Predictions of a model fitted to DFT:

When InKF6 (space group #148) is calculated with ML-DFT (r2SCAN), the Poisson coefficient is 0.278.